Within ML-r²SCAN+rVV10, the tetragonal Ba$_6$Sr$_2$LiCu$_3$O$_2$ (103) surface (space group I4/mmm) is found to have a surface formation energy of 0.5 J/m^2.